Estimates, from a fitted model

For each compound: ML-estimated isotropic shear modulus [gigapascals]; ML-estimated tensile modulus [GPa]; ML-estimated formation enthalpy [eV/atom]; ML-estimated atomic volume [Å³]; ML-estimated melting point [K]
Li3Ga3SiS6O26 31.1 74 -1.92 11.77 964
Mn2CoB2 127 317 -0.38 9.02 1727
Nd3O4 47.5 126 -3.75 15.72 2476
Ca9Si7O23 51 129 -3.41 13.33 1863
LiBa2Si2In 27.0 63 -0.47 27.9 1197
Mg2C 88 196 -0.06 13.51 1838
tetragonal Ba0.63Ca1.37SnO4 (I4/mmm) 69 169 -2.79 14.15 2209
Ti6AlGeC4 134 311 -0.89 12.45 2478
PrZn2 22.9 61 -0.39 21.9 1178
Ba2Cu7F18 24.9 66 -2.41 12.84 1100
MnCo 91 230 -0.15 11.82 1772
Zn0.15Mg0.85SiN2 107 270 -1.35 10.65 2019
Ta2NC 196 474 -0.94 10.71 3343
FMn 33.2 85 -2.09 13.41 1361
cubic ZnF0.2Te0.8 (F-43m) 19.5 52 -0.82 25.2 1295
CeAlSi0.9Ge0.1 56 136 -0.69 21.9 1748
cubic Cr0.86V0.14 (Im-3m) 115 284 0.01 12.08 1985
Cu2Ga0.11Ge0.89Se3 21.9 56 -0.32 21.7 995
Fe7As11O38 43.4 110 -1.52 12.17 1182
Co0.97Ni0.03 80 209 0.00 11.10 1688
Sc2SrSm2O7 82 202 -3.79 13.47 2403
Mg1.8Zn0.2Si0.44Sn0.55Bi0.01 (Fm-3m) 37.9 87 -0.24 23.2 1071
In0.64Ni0.36TaO4 79 209 -2.57 11.67 1911
Sc16Mn3Cu6Te6Se3 40.9 104 -0.88 20.4 1470